Q: What does ML-r2SCAN give for YV₄Si₂ in P4/nmm?
A: The lowest Drude plasma frequency is 1.73 eV.

Q: What does ML-r²SCAN+rVV10 give for BiGaIn2S6 in C2/c?
A: The estimated slope of Eg versus the natural logarithm of volume is 1.24 eV.